Estimated by a model fitted to DFT

Formula; Symmetry; Case; Theory; Result
TiO2; P42/mnm; I hopping via vacancies, rutile, on O's site, paired with a vacancy of O, charge +3; ML-HSE06; kinetic barrier to long-range diffusion 2.08 eV
InGaAs2; P-4m2; Nb in interstitial configuration carrying total charge +5, ordered zinc-blende; ML-r2SCAN; migration barrier 1.79 eV
hexagonal La2O3; -; O-site Ga with an adjacent O vacancy with charge +1; ML-HSE06; migration barrier 2.25 eV
Y2O3; Ia-3; Y-site Cu with an adjacent Y vacancy with charge -4, bixbyite; ML-predicted r2SCAN; migration energy 2.26 eV
tetragonal SrTiO3; -; diffusing Ni interstitials with charge +4; ML-estimated r2SCAN; activation energy for migration 2.22 eV
cubic BN; -; B-site Sr with an adjacent B vacancy, q = -4; estimated r2SCAN; migration barrier 3.57 eV
SiC; -; In_Si-V_Si pair [-1], 4H; ML-estimated r2SCAN; activation energy for migration 4.91 eV
GaSb; -; Ca_Ga–V_Ga pair with charge -4, zinc-blende; ML-estimated r2SCAN; energy barrier for diffusion (excluding formation) 2.11 eV